Learned estimates of DFT results for real and hypothetical materials (not first-principles results):

| compound | space group | functional | remark | result |
|---|---|---|---|---|
| Sc4SnTe4 | P41, tetragonal | ML-HSE06 | - | predicted band gap E_g 0.0 eV |
| Ba2CdBr6 | P21/c | ML-r²SCAN | - | E_form -2.0 eV atom⁻¹ |
| amorphous Ge13Sb13S74 | - | ML-r²SCAN+D3 | a learned potential made the glass | ΔE_f -0.1 eV atom⁻¹ |
| junction between AlxGa1−xAs (x = 0.375) and InxGa1−xAs (x = 0.25), strained to In0.05Ga0.95As (001) | - | ML-HSE06 + SOC | this method failed a lab check | valence-band edge of the first layer above that of the second layer -0.3 eV |